Surrogate-model predictions

Task: estimate the estimated r2SCAN result for interstitial Pt atoms carrying total charge +4 in InGaZnO4 (ordered crystalline).
Answer: long-range migration barrier 1.92 eV

Task: estimate the ML-predicted HSE06 result for the nearest-neighbour configuration of a single Cu atom replacing C and I occupying one C site in 4H-SiC.
Answer: E_B (neutral) 4.22 eV

Q: What does estimated HSE06 give for a single F atom replacing O and Mn on the Al sublattice side by side in α-Al2O3 (remark: shallow levels aren't counted)?
A: The location of ε(+3/+2) above the valence band edge is 0.27 eV.

Task: estimate the estimated HSE06 result for a single Ti atom replacing Mg as a nearest neighbour of substitutional Ti on the Mg site in MgO [Fm-3m].
Answer: charge-neutral pair binding energy 0.35 eV

Task: estimate the ML-predicted HSE06 result for the C_O substitutional defect with Mg at a site normally held by Zn as its nearest neighbour in B4 ZnO.
Answer: binding energy with the Fermi level at the valence band's top 0.02 eV

Q: What does ML-estimated HSE06 give for a nearest-neighbor pair of a Cr interstitial and As substituting for N in wurtzite GaN (remark: shallow levels aren't counted)?
A: The location of ε(+3/+2) above the valence band edge is 0.67 eV.

Q: What does ML-predicted HSE06 give for interstitial iron beside carbon replacing an arsenic atom in ZB GaAs?
A: The binding energy associated with C_As(-1) + Fe_i(0) → C_As–Fe_i(-1) is 0.15 eV.

Task: estimate the surrogate HSE06 result for substitutional Si on the Sb site with the Cl-on-Sb substitution as its nearest neighbour in zinc-blende GaSb.
Answer: binding energy associated with Cl_Sb(0) + Si_Sb(-1) → Cl_Sb–Si_Sb(-1) 0.12 eV